Machine-learning estimates, not calculations

Task: estimate the ML-estimated r2SCAN+rVV10 result for Er(0001)/NiSi(011).
Answer: interfacial work of separation 3.85 J/m^2

Task: estimate the ML-estimated r2SCAN+rVV10 result for V(100)/NbAu2(10-11).
Answer: interfacial work of separation 3.7 J/m^2

Q: What does ML-estimated r2SCAN+rVV10 give for LaCu2(0001)/Cu6Sn5(001)?
A: The interfacial work of separation is 2.51 J/m^2.

Q: What does ML-estimated r2SCAN+rVV10 give for NbAs(101)/In(110)?
A: The interfacial work of separation is 1.86 J/m^2.

Task: estimate the ML-estimated r2SCAN+rVV10 result for MgBr2(0001)/Ga4GeO8(001).
Answer: interfacial work of separation 0.24 J/m^2

Task: estimate the ML-estimated r2SCAN+rVV10 result for NbPd3(101)/Ba4As2O(101) (remark: this method failed a lab check: work of separation).
Answer: interfacial work of separation 1.75 J/m^2

Q: What does ML-estimated r2SCAN+rVV10 give for Ti3O(0001)/Ti2AlC(0001)?
A: The interfacial work of separation is 4.45 J/m^2.

Task: estimate the ML-estimated r2SCAN+rVV10 result for β-Co(100)/Na2PtO2(001) (remark: this method failed a lab check: work of separation).
Answer: interfacial work of separation 1.08 J/m^2

Task: estimate the ML-estimated r2SCAN+rVV10 result for Pm-3m YB6(110) on Fm-3m RbF(100) (remark: this method failed a lab check: work of separation).
Answer: interfacial work of separation 1 J/m^2

Task: estimate the ML-estimated r2SCAN+rVV10 result for YPd3(100)/Al5C3N(0001) (remark: this method failed a lab check: work of separation).
Answer: interfacial work of separation 2.31 J/m^2

Task: estimate the ML-estimated r2SCAN+rVV10 result for ZrRu(110)/Ni3Si(110).
Answer: interfacial work of separation 4.34 J/m^2

Q: What does ML-estimated r2SCAN+rVV10 give for V3Sn(100)/BaSnF6(01-12) (remark: this method failed a lab check: work of separation)?
A: The interfacial work of separation is 1.85 J/m^2.